Q: What does ML-r²SCAN give for the Fe_Rh–Rh_Fe double antisite in FeRh (iron rhodium) [P4/mmm] (charge: 0)?
A: The close anti-site pair energy is 0.63 eV.